# Surrogate-model predictions for known or invented materials (not simulated directly)

Ti$_3$IrAl$_2$C (Fd$\bar{3}$m); ML-DFT (r2SCAN); bare plasma frequency ω$_{pl}$ 1.80 eV
MoFeLa6 (P4/mmm); ML-DFT (r2SCAN); bare plasma frequency ω$_{pl}$ 2.81 eV
Y$_4$Rh$_3$Ta$_8$ (P$\bar{4}$m2); ML-r2SCAN+rVV10; bare plasma frequency ω$_{pl}$ 2.53 eV
Nb$_3$Pt (Ama2); ML-DFT (r2SCAN); bare plasma frequency ω$_{pl}$ 2.99 eV